Estimates, from a fitted model

Among its properties, Cu2SeS3 has an ML-estimated band gap of 0.94 electronvolts.
The ML-estimated band gap of Al0.33Ga0.67P is generally given as 2.34 electron volts.
The accepted ML-estimated band gap of Ca3GeO0.08Te3.92 is 1.58 electron-volts.
> what's the room-temperature ML-estimated shear modulus of Li2NiSn?
30 GPa
Thanks — so ScPt2 has an ML-estimated atomic volume of 16.54 Å³, right?
By comparison, the ML-estimated fundamental gap of K5La3Er2Si3S16 is 3.43 eV.
It is well established that the ML-estimated lattice constant c of SiSn4.5Pt1.5O8 (P63mc, No. 186) is 10.74 Å.
Answer: the room-temperature ML-estimated thermal conductivity k of Ce7Ga3O15 is 4.2 W/(m K).